Rough figures, taken from calculations and perturbed at random.

Question: For a LiO(0001)/InNbO4(010) stack, what is the valence offset (film less substrate) in approximate r2SCAN+rVV10 with HSE06 band edges? Answer: about 2.18 eV.
Checked the approximate r2SCAN meta-GGA transition level above valence band (+1/0) for C_Si in α-quartz SiO2 and got -0.24 eV.
Turning to the Mo Σ5(310) grain boundary with substitutional O at the tight site, the approximate r2SCAN (Ansatz, on a learned potential's structure, mesh ang: 24) segregation energy per defect amounts to about -2.1 eV.
Question: For La_Zr in monoclinic HfZrO4 (Pc, No. 7, ordered alloy phase) (remark: the host may rearrange around La_Zr(+1); the host may rearrange around La_Zr(+2)), what is the transition level below conduction band (+2/+1) in approximate HSE06 hybrid DFT? Answer: 5.17 eV.
For In substituting for Ge in plane 1 at the interface of amorphous Ti0.50(Si,Ge)0.50 on Si0.5Ge0.5 (site 2, with 2 Ti, 2 Ge and 2 Si neighbors, sample 4), the shift of the electron barrier expected from approximate HSE06 with spin–orbit coupling is 0.11 eV.
Estimated transition level above valence band (0/-1) for the O_N–Ti_Al pair in AlN (approximate HSE06 hybrid DFT): about 5.43 eV.
For Al replacing Ge or Si at the interface between Si0.75Ge0.25 and the Si(110) substrate (0.6·10¹⁴ at./cm²) (remark: the alloy is an ordered stand-in), we find the approximate r2SCAN meta-GGA segregation energy (from the interior of Si0.75Ge0.25) to be 0.0 eV.
